Within ML-r2SCAN, amorphous 69Al2O3–26La2O3–5Ta2O5 (mol%) (remark: a learned potential made the glass) is found to have a static dielectric constant of 13.5.